# Learned estimates of DFT results (not calculations)

Y3IrGa3 (space group C2/m) by ML-r²SCAN → E_coh per atom 4.81 eV atom⁻¹
NaGa5S8 (sodium gallium sulfide) (space group Cmc21) by ML-r²SCAN+rVV10 → c-axis electron effective mass 0.36 m_e
AsBi15Ir16O56 (space group R-3m) by ML-r²SCAN → mass per unit volume 11.0 g/cc
BrPRb (space group I4/mmm) by ML-r²SCAN+rVV10 → c-axis electron effective mass 2.41 m_e
MgYAu2Ga2 intermetallic (space group P-6m2) by ML-r²SCAN → E_coh per atom 3.76 eV atom⁻¹
La2Zn3Ge6 (lanthanum zinc germanide) (space group Cmcm) by ML-r²SCAN → lowest bulk plasmon energy 14.4 eV
PdF4 (space group P21/c), at 300 K by ML-r²SCAN → coherence contribution to lattice thermal conductivity in percent 8.6
Sr2MnInO5 (strontium manganese indium oxide) (space group P21), at a temperature of 300 K by ML-r²SCAN+U → heat-capacity-weighted anharmonic phonon linewidth as a percentage of frequency 3.59
La2Pd2O5 (lanthanum palladium oxide) (space group P42/m), F-for-O substitution, defect formation energy minimized over growth conditions by ML-r²SCAN with HSE06 band edges (remark: further charges may be stable) → ΔEf(q = 0) with the Fermi energy at the VBM 1.86 eV
ZnCoCr4O8 (zinc cobalt chromium oxide) (space group F-43m) by ML-r²SCAN+U shifted to the HSE06 gap → 589 nm refractive index 2.15
AgPd2SnAs (space group P4/nmm) by ML-r²SCAN → ε2 at 0.5 eV excluding the intraband (Drude) term 63
Sr2GaCoSn8 (space group Amm2) by ML-r²SCAN → E_coh per atom 3.34 eV atom⁻¹
LiGaGe (lithium gallium germanide) (space group F-43m) by ML-r²SCAN → bulk modulus under hydrostatic loading 61 GPa
F2PSY4 (space group P2/m) by ML-r²SCAN → mean imaginary dielectric constant ε₂ due to interband transitions at wavelengths of 800 to 2500 nm 20.7
Y4TeS3 (space group I4/mmm) by ML-r²SCAN → transverse contraction ratio 0.290
Al2As2NiPd6Sr3 (space group Pmmm) by ML-r²SCAN → 550 nm reflectance 51.5 %
GaSb (gallium antimonide) (space group P63mc), vanadium-for-Ga substitution by ML-r²SCAN+rVV10 with HSE06 band edges (remark: further charges may be stable) → (+/0) thermodynamic transition level below the conduction band edge 1.03 eV
Ga2AgRu intermetallic (space group Fm-3m), (110)-oriented surface by ML-r²SCAN → isotropic surface stress f (tensile positive) 3.54 N/m
CaCu4Al6 intermetallic (space group P-6m2) by ML-r²SCAN → min. plasma freq. 4.19 eV
Ga2MgSe6Te (space group C2/c) by ML-r²SCAN+rVV10 and r²SCAN → hole effective mass including the polaron correction 1.07 m_e
CuO10P2Y2 (space group C2/c) by ML-r²SCAN → mass per unit volume 4.12 g/cc
AgBO2 (space group R-3m) by ML-r²SCAN+U shifted to the HSE06 gap → index of refraction at 589 nm for light polarized perpendicular to the c-axis 1.92
Sr2Pt4InSb3 (strontium platinum indium antimonide) (space group P-4m2) by ML-r²SCAN → spectral position of the reflectivity minimum 439 nm
C7H12N4O3S (space group P21) by ML-r²SCAN+rVV10 → energy separation to the next conduction band 0.01 eV